Machine-learning estimates, not calculations

ML-predicted r²SCAN+rVV10 gives SrSn(010) grown on Al(111) a work of interfacial separation of 0.95 J m⁻². ML-predicted r²SCAN+rVV10 predicts that AuSn(0001) grown on TmAu(111) has a work of interfacial separation of 2.91 J m⁻². ML-predicted r²SCAN+rVV10 predicts that BaHI(001) grown on SrMoO₄(001) has a work of interfacial separation of 0.24 J m⁻². ML-predicted r²SCAN+rVV10 gives Zr₃AlN(001) grown on HfN(100) a work of interfacial separation of 2.59 J m⁻². ML-predicted r²SCAN+rVV10 gives P63mc BeO(10-10) on R-3m NaErS2(0001) a work of interfacial separation of 0.36 J m⁻². ML-predicted r²SCAN+rVV10 gives Fm-3m NaH(100) on R-3 La4Ti3O12(10-14) a work of interfacial separation of 0.66 J m⁻². ML-predicted r²SCAN+rVV10 gives P42/mnm MoO2(101) on R-3 MgTiO3(01-12) (remark: this method failed a lab check: work of separation) a work of interfacial separation of 3.07 J m⁻². ML-predicted r²SCAN+rVV10 predicts that Ti(10-11) grown on GeS(100) (remark: this method failed a lab check: work of separation) has a work of interfacial separation of 3.37 J m⁻². ML-predicted r²SCAN+rVV10 gives Cr₃C₂(001) grown on Y₃Ge₅(011) a work of interfacial separation of 3.37 J m⁻². ML-predicted r²SCAN+rVV10 gives V₃B₄(001) grown on MoB(001) a work of interfacial separation of 5.77 J m⁻². ML-predicted r²SCAN+rVV10 gives Na(100) grown on BaMg₂Bi₂(0001) (remark: this method failed a lab check: work of separation) a work of interfacial separation of 0.57 J m⁻². ML-predicted r²SCAN+rVV10 predicts that R3m MoS2(0001) on F-43m AlP(100) has a work of interfacial separation of 0.34 J m⁻². ML-predicted r²SCAN+rVV10 predicts that Ca₂PI(10-14) grown on GaSb(100) has a work of interfacial separation of 0.82 J m⁻². ML-predicted r²SCAN+rVV10 gives Mg(0001) on top of TiSi-terminated Ti₅Si₃(0001) (remark: this method has passed no lab check, and failed one on pairs that react) a work of separation (WoS) of 1.81 J m⁻². ML-predicted r²SCAN+rVV10 gives MgB₂(10-10) grown on Ti₈C₅(0001) a work of interfacial separation of 5.47 J m⁻². ML-predicted r²SCAN+rVV10 predicts that TaSi₂(10-10) grown on LaRh₂(111) has a work of interfacial separation of 3.67 J m⁻². ML-predicted r²SCAN+rVV10 gives PrOI(001) grown on BeSe(100) a work of interfacial separation of 0.2 J m⁻². ML-predicted r²SCAN+rVV10 gives BaZnO₂(10-10) grown on MgBe₂N₂(10-11) a work of interfacial separation of 1.21 J m⁻². ML-predicted r²SCAN+rVV10 gives Ni₅Ge₃(100) grown on MgPd(110) a work of interfacial separation of 2.74 J m⁻². ML-predicted r²SCAN+rVV10 predicts that ScNi₂(100) grown on Tc(10-11) has a work of interfacial separation of 4.49 J m⁻². ML-predicted r²SCAN+rVV10 predicts that P6/mmm ZrB2(11-20) on Pm-3m CoAl(100) has a work of interfacial separation of 5.5 J m⁻². ML-predicted r²SCAN+rVV10 predicts that Pbcn W2C(010) on Im-3m Ta(110) has a work of interfacial separation of 5.73 J m⁻². ML-predicted r²SCAN+rVV10 predicts that TiAl(110) grown on FePt(100) has a work of interfacial separation of 4.83 J m⁻². ML-predicted r²SCAN+rVV10 gives Fm-3m CaSe(100) on Immm Na2PtO2(010) a work of interfacial separation of 0.68 J m⁻².